Estimates only: a machine-learned model predicted what each named method would give, and no value below is a calculation or measurement. Some random noise has been added.

Estimated HSE06 puts the pairing energy (positive means attraction) for neutral pair from neutral constituents for As on O's site next to Te on O's site in cubic Y2O3 (Ia-3) at 0.5 eV.
Using estimated HSE06, we find that the binding energy (positive if they attract) (between neutral defects) for Hf on Al's site next to P on As's site in zinc-blende AlAs (F-43m) is 0.47 eV.
With exchange and correlation described by estimated HSE06, the binding energy (positive if they attract) (between neutral defects) for Zn on the Si site paired with H on the C site in 4H-SiC (P63mc) is 2.64 eV.
Based on estimated HSE06, the E_bind for neutral pair from neutral constituents (energy released on pairing) for Co on C's site next to interstitial vanadium in C (Fd-3m) is estimated at about 4.9 eV.
System: S on O's site next to interstitial Ti in anatase TiO2 (I41/amd); functional: estimated HSE06; E_bind (energy released on pairing) for neutral pair from neutral constituents: 0.6 eV.
Estimated HSE06 predicts the binding energy (positive if they attract) (between neutral defects) for a Zn interstitial paired with Sb incorporated on the Ca sublattice in fluorite CaF2 to be 0.7 eV.
Question: For the Mg–Ti complex (MgGa–TiGa) in GaAs, what is the pairing energy (positive means attraction) for neutral defects in estimated HSE06? Answer: about 2.13 eV.
The value we adopt for the estimated HSE06 binding energy of the complex for neutral defects (positive = bound) of a defect pair of Sb at the O position and Sr at the Y position (Sb<sub>O</sub>–Sr<sub>Y</sub>) in cubic Y<sub>2</sub>O<sub>3</sub> (Ia-3) is 1.6 eV.
The estimated HSE06 functional places the E$_{bind}$ (positive = bound) for neutral pair from neutral constituents for the Se$_{O}$–La$_{Ge}$ pair in rutile germanium(IV) oxide (P4$_{2}$/mnm) at about 0.3 eV.
